Learned estimates of DFT results for possibly hypothetical materials:

We ran ML-r²SCAN+rVV10 on C14H17NO3 (space group No. 9) and found that its predicted bandgap is 3.4 eV.

We ran ML-r²SCAN+rVV10 on a Pb (001) coating on TiN (001) (rock salt structure) (remark: this method failed a lab check) and found that its ideal work of separation is 0.8 J/m2.

We ran ML-r2SCAN on ScCd3Zr8 (space group No. 156) and found that its predicted bandgap is 0.0 eV.

When RaCu5Si7 (space group Imm2) is calculated with ML-r2SCAN, the bare plasma frequency ω_pl is 3.7 eV.

When F(S) in Ag2CuPS4 (space group No. 62) (in the growth that favours it most) is calculated with ML-r²SCAN+rVV10 with HSE06 band edges (remark: further charges may be stable), the formation energy ΔE_f with the Fermi level at the center of the bandgap is 1.3 eV.

When Pr3Sc6Ni5Ge13 (space group No. 115) is calculated with ML-r2SCAN, the room-temperature resistivity is 47 μΩ·cm.

We ran ML-r²SCAN+rVV10 with HSE06 band edges on a Pt (111) coating on Li2CO3 (001) (zabuyelite structure) and found that its electron barrier height is 5.0 eV.

When Al3VZn6FeMo4 (space group No. 25) is calculated with ML-r2SCAN, the bare plasma frequency ω_pl is 2.4 eV.

When AgGePS (space group No. 29) (temperature: 300) is calculated with ML-r²SCAN+rVV10, the lattice contribution to the thermal conductivity at 300 K (directional average, single isotope per element, r2SCAN + BTE) is 1.0 W m⁻¹ K⁻¹.

When Ba3SbP (space group No. 194) (temperature: 300) is calculated with ML-r²SCAN+rVV10, the lattice contribution to the thermal conductivity at 300 K (directional average, single isotope per element, r2SCAN + BTE) is 0.9 W m⁻¹ K⁻¹.

We ran ML-GW (G₀W₀@r²SCAN) on GeTe3O8 (space group No. 206) and found that its predicted bandgap is 5.6 eV.

We ran ML-r2SCAN on La4RhGa3 (space group Pmm2) and found that its bare plasma frequency ω_pl is 2.5 eV.